A fitted model's guesses for known or invented materials.

ML-r2SCAN predicts that Te4Ag3Al (space group Im-3m) has a DOS at the Fermi level of 0.532 per eV per atom.